Machine-learning estimates (not first-principles results)

We ran ML-r²SCAN on tetragonal AlSr2BaO4F [I4/mcm, tetragonal] and found that its hole effective mass is 2.22 mₑ.
When tetragonal GaLa4NaS8 [I-4, tetragonal] is calculated with ML-r2SCAN+rVV10, the hole effective mass is 1.26 mₑ.
We ran ML-r²SCAN on orthorhombic Zr4Te3H8Se [Ibca, orthorhombic] and found that its hole effective mass is 0.36 mₑ.
When monoclinic Au7Li7SrSe9 [C2/m, monoclinic] is calculated with ML-r²SCAN, the hole effective mass is 0.87 mₑ.